SmBiTe₃ (R3m, No. 160), Bi-on-Sm antisite defect (Bi_{Sm}), at the allowed chemical potentials that minimize its formation energy
functional: ML-r2SCAN with HSE06 band edges
remark: further charges may be stable
E_form (E_F at midgap): -0.08 eV

aluminum antimonide/In₀.₆₈₇₅Ga₀.₃₁₂₅As₀.₃₇₅Sb₀.₆₂₅ heterojunction, (001) orientation, at the in-plane lattice constant of InAs₀.₂₅P₀.₇₅
functional: ML-HSE06 with spin–orbit coupling
remark: this method failed a lab check
CBO (second layer relative to the first layer): -0.69 eV

amorphous K₂₃Si₁₀Te₆₇ (at.%)
functional: ML-r2SCAN+rVV10
remark: a learned potential made the glass
tensile modulus: 17.6 GPa

amorphous TiO₂–Al₂O₃ (71 mol% TiO₂, 29 mol% Al₂O₃)
functional: ML-DFT (r2SCAN)
remark: a learned potential made the glass
static dielectric constant: 18.7

amorphous Fe₇₈Co₁₃Ta₉ (at.%)
functional: ML-DFT (r2SCAN)
remark: a learned potential made the glass
material density: 9.04 g/cm³

NiPtTe2 (P3m1), (10-10) surface
functional: ML-r2SCAN+rVV10
vacuum work function: 4.84 eV

R3m MoS2(0001) on Pnma YScO3(001)
functional: ML-r2SCAN+rVV10 with HSE06 band edges
VBO (film relative to the substrate): 0.83 eV

ScTi8O6 (P2/m)
functional: ML-DFT (r2SCAN)
modulus of rigidity (G): 116 GPa

Ba3SnO4 (Pmn21), interstitial Cl
functional: an ML model of the study of a defect (r2SCAN, against HSE06's band edges)
remark: further charges may be stable
E_f(defect) at E_F = (E_V + E_C)/2 for the most favorable chemical potentials: 2.09 eV

Sc₃Mn in contact with amorphous hafnium oxide
functional: ML-DFT (r2SCAN)
remark: a learned potential made the glass
unrelaxed work of separation: 3.98 J m⁻²

La₂OTe₂ (P2₁/c, No. 14)
functional: ML-DFT (r2SCAN)
modulus of rigidity (G): 26.1 GPa

amorphous Si₀.₉₄Sc₀.₀₆O₁.₅₃N₀.₂₉
functional: ML-r2SCAN with HSE06's shift
remark: a learned potential made the glass; this method failed a lab check
predicted Tauc gap: 5.52 eV

VCoIrGa (F-43m, No. 216)
functional: ML-DFT (r2SCAN)
formation energy: -0.47 eV atom⁻¹

Zn₀.₃₇₅Cd₀.₆₂₅S₀.₀₆₂₅Se₀.₉₃₇₅/In₀.₁₈₇₅Al₀.₈₁₂₅As₀.₅Sb₀.₅ heterojunction, (001) orientation, at the in-plane lattice constant of InP
functional: ML-HSE06 with spin–orbit coupling
remark: this method failed a lab check
CBO (second layer relative to the first layer): 0.93 eV

La₃Co₃Bi (P2₁/m, No. 11)
functional: ML-HSE06 with spin-orbit coupling
predicted E_g: 0.00 eV

Ag₂CuF₄ (Cmmm, No. 65)
functional: ML-DFT (r2SCAN)
modulus of rigidity (G): 9.7 GPa